Surrogate-model predictions for possibly hypothetical materials (not simulated directly).

Sr2ZnMoO6 (Pmc21)
functional: ML-DFT-r2SCAN
formation energy from the elements: -2.56 eV/atom